Surrogate-model predictions

cubic Co1 Fe1 Si1 Ti1 [F-43m] was studied in ML-r2SCAN, where its F_vib(50 K) equals 49.3 meV atom⁻¹.
Within ML-r2SCAN, tetragonal Br12 C1 Cs2 K2 Si1 [I-4] is found to have a F_vib(50 K) of 22.9 meV atom⁻¹.
Within ML-r²SCAN+rVV10, Lu2CCl2 [R-3m] is found to have a F_vib(50 K) of 41.2 meV atom⁻¹.
Within ML-r²SCAN+rVV10, tetragonal Ag2 B2 Cs2 Se8 Zn3 [P-4] is found to have a F_vib(50 K) of 30.8 meV atom⁻¹.
Within ML-r²SCAN+U, triclinic Ba3 Ge1 O9 Sb2 [P1] is found to have a F_vib(50 K) of 52.6 meV atom⁻¹.
orthorhombic Al1 Ba2 S5 Y1 [Cmc2_1] was studied in ML-r²SCAN+rVV10, where its F_vib(50 K) equals 36.1 meV atom⁻¹.
Sr2Al3O5(OH)3 [Cmce] was studied in ML-r2SCAN, where its F_vib(50 K) equals 119.4 meV atom⁻¹.
Within ML-r2SCAN, Ca2MgWO6 [P21/c] is found to have a F_vib(50 K) of 66.9 meV atom⁻¹.